Values estimated by a neural network for materials that may not exist (not first-principles results)

triclinic Cu2NiSnSe4 (CNTSe) in No. 1, (10-1)-oriented surface; ML-r2SCAN; specific surface energy 0.4 J/m2
orthorhombic ZrMn3(001) surface in No. 59; ML-r2SCAN; specific surface energy 1.8 J/m2